At the ML-r2SCAN meta-GGA level, Ca3Zr12Ru (P4/mmm) shows a reflectance at a wavelength of 450 nm of 52.4 %.